Estimates for ideal, clean interfaces

At the ML-estimated r2SCAN+rVV10 level, a film of HfTe2 (0001) [P-3m1] on YbHg (111) [Pm-3m] shows a work of separation of 1.17 J/m².
According to ML-estimated r2SCAN+rVV10, a film of Si3Ge (112) [P-4m2] [diamond structure (110)] on SrTiO3 (110) [Pm-3m] has a work of separation of 1.85 J/m².
According to ML-estimated r2SCAN+rVV10, R-3m Bi3Se4(0001) on Fm-3m ScSe(100) has a work of separation of 0.89 J/m².
At the ML-estimated r2SCAN+rVV10 level, a film of HfGe2 (010) [Cmcm] on HfB12 (100) [Fm-3m] shows a work of separation of 3.51 J/m².
According to ML-estimated r2SCAN+rVV10, a film of Ti3InN (110) [Pm-3m] on Rb2HgO2 (001) [I4/mmm] (remark: this method failed a lab check: work of separation) has a work of separation of 3.37 J/m².
According to ML-estimated r2SCAN+rVV10, a film of TbAs (100) [Fm-3m] on HfH2 (101) [I4/mmm] has a work of separation of 1.48 J/m².
At the ML-estimated r2SCAN+rVV10 level, Fd-3m Ti2C(100) on Pm-3m UO3(100) (remark: this method failed a lab check: work of separation) shows a work of separation of 4.76 J/m².
At the ML-estimated r2SCAN+rVV10 level, R-3m PtCoO2(0001) on R-3m PdCoO2(0001) shows a work of separation of 5.66 J/m².
According to ML-estimated r2SCAN+rVV10, a film of CuInTe2 (110) [I-42d] on HgCdO2 (010) [C2/m] has a work of separation of 0.84 J/m².
At the ML-estimated r2SCAN+rVV10 level, a film of SrAs (10-10) [P-62m] on NaBr (100) [Fm-3m] shows a work of separation of 0.53 J/m².
According to ML-estimated r2SCAN+rVV10, a film of In (001) [I4/mmm] on MgSb2O6 (100) [P42/mnm] (remark: this method failed a lab check: work of separation) has a work of separation of 1.24 J/m².
At the ML-estimated r2SCAN+rVV10 level, P4/mbm KAlF4(001) on Cmcm CaSO4(010) shows a work of separation of 0.19 J/m².
At the ML-estimated r2SCAN+rVV10 level, a film of Zr5Ge3 (10-10) [P63/mcm] on LiPd (0001) [P-6m2] shows a work of separation of 3.81 J/m².
At the ML-estimated r2SCAN+rVV10 level, a film of MoO2 (10-1) [P21/c] on NaRhO2 (0001) [R-3m] (remark: this method failed a lab check: work of separation) shows a work of separation of 1.26 J/m².
At the ML-estimated r2SCAN+rVV10 level, a film of Ta2Te3 (20-1) [C2/m] on Mo3Ge (110) [Pm-3n] shows a work of separation of 1.69 J/m².
According to ML-estimated r2SCAN+rVV10, a film of V3S (110) [I-42m] on Ag2GeS3 (110) [Cmc21] (remark: this method failed a lab check: work of separation) has a work of separation of 2.09 J/m².